Crystal & Functional & Interfacial energy γ [J/m^2] \\
\hline
TaB contact to Si (001) & ML-r2SCAN & 1.97 \\
Cr3Ga contact to ZnTe (001) & ML-r2SCAN & 1.71 \\
Pt2Ge contact to SiGe (110) & ML-r2SCAN & -0.25 \\
RhO2 on AlGaAs2(001) & ML-r2SCAN & -4.98 \\
TiZn2 on GaP(110) & ML-r2SCAN & 0.44 \\
TiSi contact to AlN (000-1) & ML-r2SCAN & 2.26 \\
Zr5Ge3 contact to GaN (10-10) & ML-r2SCAN & 0.69 \\
La2Ni3 on Ge(110) & ML-r2SCAN & -1.61 \\
La2Sn5 contact to SiGe (110) & ML-r2SCAN & 0.44 \\
TaSi2 contact to AlGaAs2 (110) & ML-r2SCAN & 1.61 \\
NbIr contact to BAs (110) & ML-r2SCAN & 1.25 \\
VH2 contact to AlGaSb2 (110) & ML-r2SCAN & 1.07 \\
Sc3RuC4 contact to ZnS (110) & ML-r2SCAN & -0.78 \\
HfOs contact to Ga2AsSb (001) & ML-r2SCAN & 0.93 \\
MoNi3 on c-BN(110) & ML-r2SCAN & 3.96 \\
NiSi2 contact to ZnSe (001) & ML-r2SCAN & 0.97 \\
Au3Cu contact to diamond (111) & ML-r2SCAN & 4.02 \\
YPd3 contact to Si (110), with segregated Al & ML-r2SCAN & -0.03 \\
Nb3Ga2 contact to 3C-SiC (001) & ML-r2SCAN & 2.24 \\
ScAu contact to Ga2AsSb (001) & ML-r2SCAN & 0.03 \\
ZrNi2Si2 contact to CdTe (110) & ML-r2SCAN & 1.16 \\
LaSi contact to GaN (000-1) & ML-r2SCAN & 0.44 \\
K on F-terminated diamond(111) & ML-r2SCAN & -5.40 \\
VCoSi contact to β-Ga2O3 (-201) & ML-r2SCAN & 1.00 \\